Machine-learning estimates for known or invented materials (not simulated directly)

When Ge30H34U2S2 (space group P1) is calculated with ML-r²SCAN+rVV10, the hole mass is 9 m_e.
We ran ML-r²SCAN with HSE06's shift on amorphous Al60Na21Co19 oxide (remark: a learned potential made the glass; this method failed a lab check) and found that its estimated Tauc gap is 4.4 eV.
When the (010) surface of NaNpO2(CO3) (space group Pmn21) (from the bulk band edges) is calculated with ML-r2SCAN, the ionization potential is 4.9 eV.
When SrPrY3PtRh9(110) (space group Pmn2_1) is calculated with ML-r2SCAN, the work function is 3.4 eV.
When BaRaS2 (space group P2_1/m) is calculated with ML-r²SCAN+rVV10 (remark: without LO-TO splitting), the highest zone-center phonon is 221 cm-1.
We ran ML-r²SCAN+rVV10 on tetragonal hafnium oxide (101) on a calcium cyanamide (11-20) substrate (remark: this method failed a lab check) and found that its work of separation is 1.3 J/m².
We ran ML-r²SCAN+U on Sr3LiO2(O2)2 (space group P2_1/c) and found that its formation energy is -2.1 eV/atom.
When niobium carbide (100)/monolayer bismuth telluride is calculated with ML-r²SCAN+rVV10, the unrelaxed work of separation is 0.6 J/m².